crystal	space group	case	theory	remark	result
Mg3Ta2TiMnS12	P-1	Cl on S's site, in the growth that favours it most	ML-r2SCAN with HSE06 band edges	further charges may be stable	formation energy with Fermi level in mid gap -0.04 eV
MnO₆PdS	P3̄1c, no. 163	V_{Pd} center, at the allowed chemical potentials that minimize its formation energy	ML-r2SCAN with HSE06 band edges	further charges may be stable	formation energy with Fermi level in mid gap 4.58 eV
Bi₂O₆S	C2/c, no. 15	Mg_{Bi} center	an ML model of the study of a defect (r2SCAN, against HSE06's band edges)	further charges may be stable	defect's formation energy in mid-gap, under the growth that favours it 0.71 eV
MgAl2TiN4	Pmn21	Mn on Ti's site, in the growth that favours it most	ML-r2SCAN with HSE06 band edges	further charges may be stable	formation energy with Fermi level in mid gap 0.99 eV
MgSSeZn	R3m, no. 160	Cl_{S} center, at the allowed chemical potentials that minimize its formation energy	ML-r2SCAN with HSE06 band edges	further charges may be stable	formation energy with Fermi level in mid gap 0.14 eV
Cu₃PS₂Se₂	Pc, no. 7	Hᵢ center	an ML model of the study of a defect (r2SCAN, against HSE06's band edges)	further charges may be stable	defect's formation energy in mid-gap, under the growth that favours it 1.74 eV
BeMg₂S₃	Imm2, no. 44	Agᵢ center	an ML model of the study of a defect (r2SCAN+rVV10, against HSE06's band edges)	further charges may be stable	defect's formation energy in mid-gap, under the growth that favours it 1.89 eV
B₆O₁₈Sr₇Zr	R3̄, no. 148	Ho_{Sr} center, at the allowed chemical potentials that minimize its formation energy	ML-r2SCAN with HSE06 band edges	further charges may be stable	formation energy with Fermi level in mid gap -0.65 eV